These calculated values have been blurred a little, so none is exact.

The entry for the Ru grain boundary on (11-23) with its tightly packed Ru atom replaced by S records the approximate DFT (r2SCAN) segregation energy per defect as about -2.59 eV.
The entry for a Ru (10-14) grain boundary with interstitial C at sites 1 and 2 and substitutional S at the tight site records the approximate r²SCAN (Ansatz, on a learned potential's structure, mesh ang: 32) segregation energy per defect as about -1.63 eV.
In the approximate LDA (Quantum ESPRESSO, on a learned potential's structure) description of a Σ5(210) Mo GB with S_i at site 1, the segregation energy per defect is about -2.79 eV.
Using approximate DFT (r2SCAN), we find that the segregation energy per defect for a (10-13) grain boundary in Ru with vacancies at both the loose site and the tight site in a 2-fold supercell is -0.74 eV.
With approximate DFT (r2SCAN), the segregation energy per defect for a (10-13) grain boundary in ruthenium with sulfur replacing the host atom at the more open site is about -0.80 eV.
The predicted segregation energy per defect for a (10-13) grain boundary in Ru with C in hole 1 and C for its tight atom, using approximate DFT (r2SCAN), is about -0.2 eV.
The table lists the approximate DFT (r2SCAN) segregation energy per defect for the Cu Σ9(221) GB with interstitial C at site 3 as about -0.2 eV.
For a Σ5 twist (100) grain boundary in W with C in hole 2, the segregation energy per defect at the approximate DFT (r2SCAN) level of theory is about -4.3 eV.
Going by approximate r²SCAN (Ansatz, on a learned potential's structure, coarse mesh), the segregation energy per defect for the (21-30) ruthenium grain boundary containing an interstitial oxygen impurity in cavity 1 should be -2.57 eV.
